# Surrogate-model predictions for known or invented materials (not calculations)

At the ML-r2SCAN+rVV10, averaged at 300 K level, Sr2SiO4 (space group R-3) shows a mean hole mass of 9.2 mₑ. At the ML-DFT-r2SCAN level, a-Ni–Ta (65 at.% Ni and 35 at.% Ta) (remark: a learned potential made the glass; the modulus is about 15% above a fully relaxed glass's) shows a Young's modulus of 149 GPa. At the ML-r2SCAN with HSE06 band edges level, a P-on-Se substitution in IrBiSe (space group P213, #198) (in the growth limit that most favours this defect) (remark: further charges may be stable) shows a formation energy with Fermi level in mid gap of 0.87 eV. According to ML-r2SCAN+rVV10, Cu (111) bonded to PdCoO2 (01−12) (remark: this method failed a lab check) has a work of separation of 2.11 J/m². According to ML-r2SCAN+rVV10, double-layer Cr (remark: this method failed a lab check) has a work of separation of 0.403 J/m². At the ML-DFT-HSE06 level, amorphous Si75La25 oxynitride with 16% N (remark: a learned potential made the glass) shows a predicted gap with tail states of 4.76 eV. According to an ML model of the study of adsorption in HSE06+D4 (starting from r2SCAN's structures), the (131) face of ZnBa5O6 (space group C2/m, #12) has an adsorption energy of F by HSE06+D4 of 0.10 eV. According to ML-DFT-r2SCAN, SiNiIr4 (space group R3m, #160) has a predicted band gap of 0.00 eV. At the ML-DFT-r2SCAN level, the (001) face of Zn5OSe4 (space group I-4m2, #119) shows an ionization energy of 5.78 eV. According to ML-DFT-r2SCAN, Hf6Th2O9 (space group P42) has a mean linear thermal expansion at 300 K of 6.6 ppm/K. According to ML-r2SCAN+rVV10, CdBeSe2 (space group I-42d) has a mean lattice thermal conductivity with one isotope of each element at 300 K by the Boltzmann equation in r2SCAN of 7.5 W/(m K). According to ML-DFT-HSE06, V3GaO10 (space group P-4m2, #115) has a predicted band gap of 1.69 eV. According to ML-r2SCAN+rVV10, W3Zn9Li2N2O24 (space group R3, #146) has a predicted band gap of 2.54 eV. According to ML-HSE06+SOC, the junction between Al0.8125Ga0.1875As0.0625Sb0.9375 and Al0.5625Ga0.4375As0.25Sb0.75, strained to InP (001) (remark: this method failed a lab check) has an electron barrier from the first layer into the second of 0.10 eV. At the ML-HSE06+SOC level, Al0.25Ga0.75As0.8125P0.1875/ZnSe0.625Te0.375 on GaAs(110) (remark: this method failed a lab check) shows an electron barrier from the first layer into the second of 0.03 eV. At the ML-r2SCAN+rVV10 level, cubic InP (110) with a trigonal MgBe2N2 (10-11) overlayer (remark: this method failed a lab check) shows a work of separation of 0.39 J/m².